Surrogate-model predictions

P63/mmc BaAgP(10-10) on F-43m InAs(110) was studied in ML-estimated r2SCAN+rVV10, where its work of separation equals 0.8 J/m².